Surrogate-model predictions

compound  functional  remark  result
I-42m Cu2CdSnS4(001) on Pmc21 InGaN2(010) [wurtzite (10-10)]  ML-estimated r2SCAN+rVV10  -  work of separation per unit area 1.13 J m⁻²
antifluorite Li₂O (111) covered by monoclinic MoO₂ (010)  ML-estimated r2SCAN+rVV10  this method failed a lab check: work of separation  work of separation per unit area 0.55 J m⁻²
cubic ScAs (100) covered by A15 Nb₃Au (100)  ML-estimated r2SCAN+rVV10  -  work of separation per unit area 2.2 J m⁻²
hexagonal TaS₂ (0001) covered by hexagonal CuS (0001)  ML-estimated r2SCAN+rVV10  -  work of separation per unit area 0.91 J m⁻²
cubic LaS (100) covered by orthorhombic NiSi (001)  ML-estimated r2SCAN+rVV10  -  work of separation per unit area 1.77 J m⁻²
orthorhombic SrZrO₃ (010) covered by cubic BaSnO₃ (100)  ML-estimated r2SCAN+rVV10  -  work of separation per unit area 3.11 J m⁻²
tetragonal Bi₂O₂Te (101) covered by trigonal Pr₂O₃ (011̄1)  ML-estimated r2SCAN+rVV10  -  work of separation per unit area 1.11 J m⁻²
cubic Cu₃TaS₄ (110) covered by tetragonal MoO₂ (101)  ML-estimated r2SCAN+rVV10  this method failed a lab check: work of separation  work of separation per unit area 0.9 J m⁻²
tetragonal Sr₄P₂O (101) covered by fcc Cu (111)  ML-estimated r2SCAN+rVV10  this method failed a lab check: work of separation  work of separation per unit area 1.47 J m⁻²
rhombohedral NdAlO₃ (112̄0) covered by monoclinic TaON (100)  ML-estimated r2SCAN+rVV10  -  work of separation per unit area 1.8 J m⁻²
cuprite Cu₂O (110) covered by cubic PbS (100)  ML-estimated r2SCAN+rVV10  -  work of separation per unit area 1.27 J m⁻²
cubic ZnS (100) covered by rhombohedral KPrO₂ (101̄4)  ML-estimated r2SCAN+rVV10  -  work of separation per unit area 1.05 J m⁻²
tetragonal CsAgO (110) covered by trigonal ZrS₂ (0001)  ML-estimated r2SCAN+rVV10  -  work of separation per unit area 0.4 J m⁻²
fcc Rh (111) covered by tetragonal Ti₅Se₄ (110)  ML-estimated r2SCAN+rVV10  -  work of separation per unit area 2.55 J m⁻²
tetragonal Hf₂Si (211) covered by orthorhombic CoGe₂ (201)  ML-estimated r2SCAN+rVV10  -  work of separation per unit area 3.21 J m⁻²
D03 Fe₃Al (100) covered by fcc Pt (100)  ML-estimated r2SCAN+rVV10  -  work of separation per unit area 6.19 J m⁻²
half-Heusler YNiSb (110) covered by body-centered tetragonal In (001)  ML-estimated r2SCAN+rVV10  this method failed a lab check: work of separation  work of separation per unit area 1.54 J m⁻²
cubic TiRu (100) covered by orthorhombic Fe₃C (110)  ML-estimated r2SCAN+rVV10  -  work of separation per unit area 4.51 J m⁻²
β-ThCl₄ (100) covered by β-K₂SO₄ (001)  ML-estimated r2SCAN+rVV10  -  work of separation per unit area 0.17 J m⁻²
TaN (112̄0) [P6̄2m] covered by rock-salt NdTe (100)  ML-estimated r2SCAN+rVV10  -  work of separation per unit area 1.73 J m⁻²
orthorhombic Te₂SO₇ (010) covered by tetragonal AlInAs₂ (001) [zincblende (100)]  ML-estimated r2SCAN+rVV10  -  work of separation per unit area 0.29 J m⁻²
P63/mcm Zr5Si3(10-11) on Pm-3m CuAu3(110)  ML-estimated r2SCAN+rVV10  -  work of separation per unit area 3.6 J m⁻²
Pnma CaZrO3(001) on Pm-3m KHgF3(110)  ML-estimated r2SCAN+rVV10  -  work of separation per unit area 1.68 J m⁻²
hexagonal Ru (0001) covered by orthorhombic Co₂Si (100)  ML-estimated r2SCAN+rVV10  -  work of separation per unit area 4.69 J m⁻²
cubic RbCl (100) covered by cubic VN (100)  ML-estimated r2SCAN+rVV10  this method failed a lab check: work of separation  work of separation per unit area 0.36 J m⁻²
chalcopyrite AgGaTe₂ (110) covered by hexagonal TaS₂ (0001)  ML-estimated r2SCAN+rVV10  this method failed a lab check: work of separation  work of separation per unit area 0.27 J m⁻²
antifluorite K₂Te (110) covered by monoclinic TiS₃ (101̄)  ML-estimated r2SCAN+rVV10  -  work of separation per unit area 0.38 J m⁻²
Fe(110) on B-ended Ta2B(001) (CuAl2 structure)  ML-estimated r2SCAN+rVV10  this method has passed no lab check, and failed one on pairs that react  interface separation energy 4.94 J m⁻²
cubic FeRh (100) covered by trigonal Ni₂In₃ (011̄1)  ML-estimated r2SCAN+rVV10  -  work of separation per unit area 3.58 J m⁻²
Fm-3m K2O(111) on F-43m GaP(110)  ML-estimated r2SCAN+rVV10  -  work of separation per unit area 0.38 J m⁻²
Cmce Ga(001) on R3m NiS(11-20)  ML-estimated r2SCAN+rVV10  -  work of separation per unit area 1.28 J m⁻²
rock-salt LiF (100) covered by orthorhombic BiInO₃ (110)  ML-estimated r2SCAN+rVV10  -  work of separation per unit area 0.33 J m⁻²